Learned estimates of DFT results for possibly hypothetical materials (not first-principles results)

Calculations on Na3P3O9·6H2O in P-1 with ML-r2SCAN + spin-orbit coupling yield a VB spin splitting of 0.0 meV.
With ML-r2SCAN+U+rVV10 shifted to the HSE06 gap, we obtain for RbTlCoCl4 in P21/m, #11 a static electronic birefringence of 0.03.
Calculations on NbSi in Pnma with ML-DFT (r2SCAN) yield an elastic anisotropy index Aᵁ of 0.5.
Calculations on Ba8Hf3Ta4O24 in I4/mmm with ML-DFT (r2SCAN) yield a highest LO frequency of the IR-active modes of 819 cm-1.
With ML-DFT (r2SCAN), we obtain for PdCu5 in P4/mmm, #123 (remark: probably metallic, and in good metals electrons carry most of the heat) a lower limit of lattice thermal conductivity of 1.0 W/mK.
With ML-DFT (r2SCAN), we obtain for TaZn5Cu3Pd3 in Cmmm, #65 an rms electron group velocity at EF of 5.4 ×10⁵ m/s.
With ML-r2SCAN shifted to the HSE06 gap, we obtain for NaSnF5 in C2/c, #15 a direct contribution to the absorption coefficient at 589 nm of 0 per μm.
With ML-DFT (r2SCAN), we obtain for VIn2Ir5 in Immm, #71 a magnetic moment of 0.00 μB per atom.